Surrogate-model predictions

compound & method & remark & result \\
\hline
hexagonal Pm(0001)/orthorhombic NbB(010) interface & ML-estimated r2SCAN+rVV10 & - & ideal work of separation (W_sep) 3.32 J m⁻² \\
monoclinic TaSb₂(101̄)/orthorhombic Te₂SO₇(110) interface & ML-estimated r2SCAN+rVV10 & this method failed a lab check: work of separation & ideal work of separation (W_sep) 0.44 J m⁻² \\
β′-TaRu(101)/orthorhombic Ru₅Si₃(010) interface & ML-estimated r2SCAN+rVV10 & - & ideal work of separation (W_sep) 4.71 J m⁻² \\
rhombohedral KDyS₂(0001)/rhombohedral CdCN₂(011̄2) interface & ML-estimated r2SCAN+rVV10 & - & ideal work of separation (W_sep) 0.26 J m⁻² \\
Sr(001) in contact with N-terminated antiperovskite-structured Ti₃AlN(001) & ML-estimated r2SCAN+rVV10 & this method has passed no lab check, and failed one on pairs that react & separation work 1.11 J m⁻² \\
hexagonal V₂AlC(101̄0)/hexagonal Cr₂AlC(101̄0) interface & ML-estimated r2SCAN+rVV10 & - & ideal work of separation (W_sep) 5.12 J m⁻² \\
tetragonal Ti₅Te₄(100)/tetragonal HfO₂(100) interface & ML-estimated r2SCAN+rVV10 & this method failed a lab check: work of separation & ideal work of separation (W_sep) 0.84 J m⁻² \\
cubic Fe(110)/hexagonal Hf₅Al₃N(101̄1) interface & ML-estimated r2SCAN+rVV10 & - & ideal work of separation (W_sep) 3.69 J m⁻² \\
cubic LaSn₃(100)/cubic ThN(111) interface & ML-estimated r2SCAN+rVV10 & - & ideal work of separation (W_sep) 2.47 J m⁻² \\
hexagonal HfB₂(101̄1)/orthorhombic As₂O₅(101) interface & ML-estimated r2SCAN+rVV10 & this method failed a lab check: work of separation & ideal work of separation (W_sep) 3.13 J m⁻² \\
α-V₂C(010)/β′-TaRu(101) interface & ML-estimated r2SCAN+rVV10 & - & ideal work of separation (W_sep) 4.62 J m⁻² \\
Pm-3m LaSn3(111) on Pm-3m Ba3SnO(111) & ML-estimated r2SCAN+rVV10 & - & ideal work of separation (W_sep) 1.38 J m⁻² \\
cubic SrHg(110)/cubic Rb₂S(111) interface & ML-estimated r2SCAN+rVV10 & this method failed a lab check: work of separation & ideal work of separation (W_sep) 0.34 J m⁻² \\
La(001) in contact with TiO₂(100) (rutile type) & ML-estimated r2SCAN+rVV10 & this method failed a lab check: a work of adhesion's change between two substrates & separation work 1.89 J m⁻² \\
Cmcm ZrSi2(001) on Fm-3m Ag(110) & ML-estimated r2SCAN+rVV10 & - & ideal work of separation (W_sep) 1.98 J m⁻² \\
Fm-3m LaMg3(111) on Pm-3m NbIr3(100) & ML-estimated r2SCAN+rVV10 & - & ideal work of separation (W_sep) 3.93 J m⁻² \\
monoclinic TiS₃(001)/orthorhombic Pb₃O₄(100) interface & ML-estimated r2SCAN+rVV10 & - & ideal work of separation (W_sep) 0.29 J m⁻² \\
cubic LaPt₂(110)/C15 NdPt₂(110) interface & ML-estimated r2SCAN+rVV10 & - & ideal work of separation (W_sep) 3.57 J m⁻² \\
Fd-3m ScNi2(111) on P63/mmc Sr(10-11) & ML-estimated r2SCAN+rVV10 & - & ideal work of separation (W_sep) 2.23 J m⁻² \\
fcc Rh(111)/cubic TaC(100) interface & ML-estimated r2SCAN+rVV10 & - & ideal work of separation (W_sep) 3.64 J m⁻² \\
hexagonal Mg(0001)/fluorite-type PtIn₂(110) interface & ML-estimated r2SCAN+rVV10 & - & ideal work of separation (W_sep) 1.75 J m⁻² \\
hexagonal Cr₂AlC(101̄0)/tetragonal AgInS₂(101) interface & ML-estimated r2SCAN+rVV10 & this method failed a lab check: work of separation & ideal work of separation (W_sep) 1.4 J m⁻² \\
Sb(0001) in contact with ζ-Fe2N-structured V₂C(111) & ML-estimated r2SCAN+rVV10 & this method has passed no lab check, and failed one on pairs that react & separation work 1.9 J m⁻² \\
tetragonal Zr₃Te(100)/MoSi2-type TaNi₂(001) interface & ML-estimated r2SCAN+rVV10 & - & ideal work of separation (W_sep) 3.45 J m⁻² \\